Estimated by a model fitted to DFT

We ran ML-r2SCAN+rVV10 on Fd-3m LiGa(111)/Pm-3m TiIr3(110) and found that its work of separation is 3.59 J/m².

We ran ML-r2SCAN+rVV10 on Pnma SrNbO3(010) on Pnma LaAsTe(001) (remark: this method failed a lab check: work of separation) and found that its work of separation is 1.46 J/m².

We ran ML-r2SCAN+rVV10 on Cmcm TiSi2(001)/Fm-3m TaC(100) and found that its work of separation is 1.94 J/m².

When Im-3m Li(100)/I4/mmm Ca4Sb2O(001) is calculated with ML-r2SCAN+rVV10 (remark: this method failed a lab check: work of separation), the work of separation is 0.66 J/m².